Learned estimates of DFT results for real and hypothetical materials (not calculations):

Mg4YB8 in No. 139 | ML-r2SCAN | longitudinal elastic wave velocity (vl) 9.38 km s⁻¹
Mo2Ca3O7 in No. 36 | ML-r2SCAN+U | calculated density 4.67 g cm⁻³
PtRb2O2 in No. 71 | ML-r2SCAN+rVV10 and r2SCAN | integrated IR intensity (strongest peak) 1037 km/mol
Bi3FeCr2Sr2O11 in No. 2 | ML-r2SCAN+U | Debye temperature from the first moment of the phonon density of states 575 K
SrMg4Sn in Pmma | ML-r2SCAN | wavelength of the reflectance dip 622 nm
Ba2Pt4Cu3Ga in P-4m2 | ML-r2SCAN | small-sphere absorption in water over the 400–700 nm range 17.4 μm²/μm³
Sn2Co8Zn6HfBa in No. 123 | ML-r2SCAN | elastic constant C66 49.7 GPa
AlP/Al0.6875Ga0.3125As0.3125P0.6875 interface grown on GaAs(001) | ML-HSE06 with spin–orbit coupling | predicted Eg(second layer) 1.84 eV